Calculated results with some random noise added

formula, space group, case, theory, (+1/0) level measured from the valence band maximum [eV]
monoclinic HfO2, P21/c, Nb occupying one Hf site in the first coordination shell of the O vacancy, approximate HSE06, 3.69